Estimated by a model fitted to DFT

Task: estimate the ML-estimated r2SCAN+rVV10 result for R-3m NaTmS2(10-14) on Fm-3m NaCl(100).
Answer: work of separation 0.75 J m⁻²

Q: What does ML-estimated r2SCAN+rVV10 give for CdAs2(100) (I4122) on Sr2Ge(010) (Pnma)?
A: The work of separation is 1.51 J m⁻².

Task: estimate the ML-estimated r2SCAN+rVV10 result for GeS(100) (Pnma) on SrCl2(111) (Fm-3m).
Answer: work of separation 0.26 J m⁻²

Q: What does ML-estimated r2SCAN+rVV10 give for Pm-3m NbO(100) on P4/mmm FePt(001)?
A: The work of separation is 4.74 J m⁻².